Compound; Symmetry; Method; Mean electron effective mass [m_e]
NaAs (sodium arsenide); P21/c; ML-r2SCAN meta-GGA; 0.4
As3CaNaO9; P-1; ML-r2SCAN+rVV10; 0.5
LaTaON2; Fmmm; ML-r2SCAN meta-GGA; 0.4
CuHgRa2S6Sc2; P1; ML-r2SCAN meta-GGA; 1.7
Rb3GdF6 (rubidium gadolinium fluoride); C2/m; ML-r2SCAN meta-GGA; 0.6
KCdBr3 (potassium cadmium bromide); Pm-3m; ML-r2SCAN+rVV10; 0.23
AsBiSe3; I41/a; ML-r2SCAN+rVV10; 0.3
InP2Se6Y; P21; ML-r2SCAN+rVV10; 1.1
NaSrMnH6 (sodium strontium manganese hydride); F-43m; ML-r2SCAN meta-GGA; 4
F2Mo2O7Te2; P-1; ML-r2SCAN+U+rVV10; 2.6
Sn2O3 (ditin trioxide); Pnma; ML-HSE06 with spin-orbit coupling where it matters; 0.6
Br2ITl; R-3m; ML-r2SCAN+rVV10; 0.6
Fr2LiTaS4 (francium lithium tantalum sulfide); Fddd; ML-r2SCAN+rVV10; 1.6
Rb3InBr4 (rubidium indium bromide); I4/mmm; ML-r2SCAN+rVV10; 0.5
BaMnMo2O8 (barium manganese molybdenum oxide); C2/m; ML-r2SCAN+U; 4
InBr3 (indium tribromide); C2/m; ML-r2SCAN+rVV10; 0.5
F23Ga6N5O6; P1; ML-r2SCAN+rVV10; 31
EuF2I2Ra; P4mm; ML-r2SCAN+rVV10; 0.5
ordered K0.5Na1.5CuP; Pm; ML-r2SCAN meta-GGA; 0.3
Pd5S9SeTeTl2; P-3m1; ML-r2SCAN meta-GGA; 0.4
(N2H6OS)(NH2Cl2); P-1; ML-r2SCAN+rVV10; 1.8
Cl18Ga3Na3PaPu2; P-1; ML-r2SCAN+rVV10; 25
HP-rubidium triborate; -; ML-r2SCAN meta-GGA; 0.6
CaMnO2; P4/mmm; ML-r2SCAN+U; 0.4